These notes report only estimates from a machine-learned model of what the named methods would give, not calculations or measurements. Some random noise has been added.

For reference, the estimated hybrid DFT (HSE06) pairing energy for neutral pair from neutral constituents (positive means attraction) for a pair made of silver at an interstitial site and hafnium at an interstitial site (Ag_i–Hf_i) in θ-alumina (#12) is about -0.47 eV.
The estimated hybrid DFT (HSE06) binding energy E_b (neutral defects, positive if bound) for the nitrogen–fluorine complex (N(O)–F(i)) in wurtzite ZnO is about 0.3 eV.
Next is the complex formed by oxygen-site nitrogen and hafnium-site sodium in ferroelectric orthorhombic HfO<sub>2</sub>, where estimated hybrid DFT (HSE06) puts the binding energy (positive if they attract) (between neutral defects) at 1.05 eV.
For a La–Sb defect pair (LaZn–SbTe) in zinc telluride, we find the estimated hybrid DFT (HSE06) binding energy Eb for neutral defects (isolated defects minus complex) to be 1.7 eV.
Checked the estimated hybrid DFT (HSE06) binding energy (positive if they attract) (between neutral defects) for interstitial Cr next to interstitial Pd in β-Ga2O3 (C2/m) and got 1.1 eV.
Next is the Zr–Y complex (Zr_i–Y_Zr) in monoclinic ZrO2, where estimated hybrid DFT (HSE06) puts the association energy (neutral defects, energy cost of separating the pair) at 4.6 eV.
With estimated hybrid DFT (HSE06), the pairing energy (positive if bound) for neutral defects for the Te-vacancy pair (Te(P)–V(P)) in 3C-gallium(III) phosphide is about 1.2 eV.
For the E$_{b}$ (positive = bound) for neutral pair from neutral constituents for the Zn-H pair (Zn$_\text{i}$–H$_\text{i}$) in ZnTe, the estimated hybrid DFT (HSE06) value is 1.9 eV.
The estimated hybrid DFT (HSE06) pairing energy for neutral pair from neutral constituents (positive = bound) for Sb on N's site next to interstitial Sc in BN (F-43m) is 1.55 eV.
In this work, the E_bind (isolated defects minus complex) for neutral pair from neutral constituents for Ga on In's site next to H on P's site in zinc-blende InP (F-43m) at the estimated hybrid DFT (HSE06) level is about 0.36 eV.
For the ($\mathrm{P_{O}}$–$\mathrm{In_{Cu}}$) defect complex in cuprite (Cu$_2$O), we find the estimated hybrid DFT (HSE06) E$_b$ (energy released on pairing) for neutral defects to be 0.90 eV.
